Neural-network predictions for materials that may not exist

We ran ML-r2SCAN+rVV10 with HSE06 band edges on a film of orthorhombic Pd3Te2(010) on hexagonal AlN(10-10) (remark: this method failed a lab check) and found that its n-type Schottky barrier is 3.32 eV.
When P63/mmc Nb4AlC3(0001) on P41212 SiO2(001) is calculated with ML-r2SCAN+rVV10 with HSE06 band edges (remark: this method failed a lab check), the n-type Schottky barrier is 2.84 eV.
We ran ML-r2SCAN+rVV10 with HSE06 band edges on I41/amd YSi2(101) on P-6m2 InSe(0001) (remark: this method failed a lab check) and found that its n-type Schottky barrier is -0.04 eV.
We ran ML-r2SCAN+rVV10 with HSE06 band edges on P63/mmc La(0001) on F-43m TiPtSn(100) (remark: this method failed a lab check) and found that its n-type Schottky barrier is 0.63 eV.
When a film of tetragonal TiAlN2(001) [rock salt (100)] on monoclinic HfZrO4(001) [ferroelectric hafnia (100)] is calculated with ML-r2SCAN+rVV10 with HSE06 band edges (remark: this method failed a lab check), the n-type Schottky barrier is 1.09 eV.
When a film of hexagonal Ti2AlC(0001) on cubic BaSe(100) is calculated with ML-r2SCAN+rVV10 with HSE06 band edges (remark: this method failed a lab check), the n-type Schottky barrier is -0.03 eV.
We ran ML-r2SCAN+rVV10 with HSE06 band edges on a film of hexagonal MnAs(10-10) on orthorhombic Ca3VN3(010) (remark: this method failed a lab check) and found that its n-type Schottky barrier is 1.23 eV.
When a film of cubic ZrRu(100) on hexagonal BN(0001) is calculated with ML-r2SCAN+rVV10 with HSE06 band edges (remark: this method failed a lab check), the n-type Schottky barrier is 1.95 eV.
When P213 RhSi(100) on I-42m Cu2CdSiTe4(001) is calculated with ML-r2SCAN+rVV10 with HSE06 band edges (remark: this method failed a lab check), the n-type Schottky barrier is 0.47 eV.
We ran ML-r2SCAN+rVV10 with HSE06 band edges on P6/mmm YSi2(10-11) on Pnma YF3(010) (remark: this method failed a lab check) and found that its n-type Schottky barrier is 3.14 eV.
When a film of cubic Nb(110) on orthorhombic GdGaO3(001) is calculated with ML-r2SCAN+rVV10 with HSE06 band edges (remark: this method failed a lab check; 4f levels left out), the n-type Schottky barrier is 1.79 eV.
We ran ML-r2SCAN+rVV10 with HSE06 band edges on a film of monoclinic MoTe2(001) on tetragonal ScPO4(110) (remark: this method failed a lab check) and found that its n-type Schottky barrier is 2.27 eV.
When a film of hexagonal NdGa2(10-11) on tetragonal ZnF2(110) is calculated with ML-r2SCAN+rVV10 with HSE06 band edges (remark: this method failed a lab check; 4f levels left out), the n-type Schottky barrier is 0.90 eV.
We ran ML-r2SCAN+rVV10 with HSE06 band edges on a film of tetragonal FePt(001) on HfO2(100) (Pca21) (remark: this method failed a lab check) and found that its n-type Schottky barrier is 1.65 eV.
We ran ML-r2SCAN+rVV10 with HSE06 band edges on Fm-3m HfN(100) on P42/nmc ZrO2(001) (remark: this method failed a lab check) and found that its n-type Schottky barrier is 0.79 eV.
When Fm-3m Au(110) on P4/nmm NaMgAs(001) is calculated with ML-r2SCAN+rVV10 with HSE06 band edges (remark: this method failed a lab check), the n-type Schottky barrier is 0.77 eV.
When P4/mmm PdHg(110) on P-1 Ca2V2O7(001) is calculated with ML-r2SCAN+rVV10 with HSE06 band edges (remark: this method failed a lab check), the n-type Schottky barrier is 0.73 eV.
We ran ML-r2SCAN+rVV10 with HSE06 band edges on a film of tetragonal W2B(211) on rhombohedral Sr3P2O8(0001) (remark: this method failed a lab check) and found that its n-type Schottky barrier is 3.59 eV.
We ran ML-r2SCAN+rVV10 with HSE06 band edges on a film of cubic TiN(100) on cubic TlBr(100) (remark: this method failed a lab check) and found that its n-type Schottky barrier is -0.36 eV.
When P-3m1 Zr5Te6(10-10) on P42/mnm MgF2(110) is calculated with ML-r2SCAN+rVV10 with HSE06 band edges (remark: this method failed a lab check), the n-type Schottky barrier is 2.12 eV.
When Fm-3m CoSi2(111) on Fm-3m CeO2(111) is calculated with ML-r2SCAN+rVV10 with HSE06 band edges (remark: this method failed a lab check), the n-type Schottky barrier is 0.73 eV.
When a film of tetragonal Mn2Au(001) on cubic ZrO2(111) is calculated with ML-r2SCAN+rVV10 with HSE06 band edges (remark: this method failed a lab check), the n-type Schottky barrier is 0.88 eV.
We ran ML-r2SCAN+rVV10 with HSE06 band edges on a film of tetragonal Ta2Ni(101) on rhombohedral Cs2O(0001) (remark: this method failed a lab check) and found that its n-type Schottky barrier is 1.58 eV.
We ran ML-r2SCAN+rVV10 with HSE06 band edges on a film of hexagonal WN(0001) on cubic SnF3(100) (remark: this method failed a lab check) and found that its n-type Schottky barrier is 1.34 eV.
We ran ML-r2SCAN+rVV10 with HSE06 band edges on a film of cubic ZrRu(110) on rhombohedral Ca2PI(0001) (remark: this method failed a lab check) and found that its n-type Schottky barrier is 0.83 eV.
When a film of orthorhombic Ga(111) on cubic CsH(100) is calculated with ML-r2SCAN+rVV10 with HSE06 band edges (remark: this method failed a lab check), the n-type Schottky barrier is 0.81 eV.
We ran ML-r2SCAN+rVV10 with HSE06 band edges on a film of hexagonal V2AlC(0001) on tetragonal SnO2(110), fit 2 (remark: this method failed a lab check) and found that its n-type Schottky barrier is -0.44 eV.
We ran ML-r2SCAN+rVV10 with HSE06 band edges on a film of cubic Ir(111) on trigonal Nd2O3(0001) (remark: this method failed a lab check; 4f levels left out) and found that its n-type Schottky barrier is 2.80 eV.
When P4/mbm Nb3Si2(100) on Fm-3m PbSe(111) is calculated with ML-r2SCAN+rVV10 with HSE06 band edges (remark: this method failed a lab check), the n-type Schottky barrier is -0.40 eV.
We ran ML-r2SCAN+rVV10 with HSE06 band edges on a film of tetragonal RuO2(110) on trigonal CaMg2Bi2(0001) (remark: this method failed a lab check) and found that its n-type Schottky barrier is 0.99 eV.
We ran ML-r2SCAN+rVV10 with HSE06 band edges on P6222 NbSi2(10-11) on F-43m ZnSe(111)A (remark: this method failed a lab check) and found that its n-type Schottky barrier is 1.03 eV.
When P-3m1 HfTe2(0001) on R-3 ZnPdF6(01-12) is calculated with ML-r2SCAN+rVV10 with HSE06 band edges (remark: this method failed a lab check), the n-type Schottky barrier is 0.49 eV.